# Properties predicted by machine learning for real and hypothetical materials (not simulated directly)

formula & space group & theory & reflectance at a wavelength of 450 nm [%] \\
\hline
CrCu6Rh2Se2F13 & P4/mmm, #123 & ML-DFT (r2SCAN) & 20.8 \\
Hf3TiC & Pm-3m & ML-DFT (r2SCAN) & 43.0 \\
Ba2Mn2As2N & C2/m & ML-DFT (r2SCAN) & 34.5 \\
TiAlNi10Se4 & R3m, #160 & ML-r2SCAN+rVV10 & 50.3 \\
ScZn2Cu2Ni7PdRh2 & P-62m, #189 & ML-DFT (r2SCAN) & 57.8 \\
BaCoC & P21/c, #14 & ML-DFT (r2SCAN) & 41.3 \\
LaCr2Al10 & Fmmm, #69 & ML-DFT (r2SCAN) & 61.7 \\
Hf6Al9Ga2Ru3Pt10 & F222, #22 & ML-DFT (r2SCAN) & 47.6 \\
CaAu4Sn2 & C2/c, #15 & ML-DFT (r2SCAN) & 60.7 \\
SrInFe2O6 & I-42m & ML-r2SCAN+U & 21.7 \\
Y5TiZn4 & P4/mmm & ML-DFT (r2SCAN) & 48.6 \\
B6Ir5Zn & C2, #5 & ML-DFT (r2SCAN) & 45.7 \\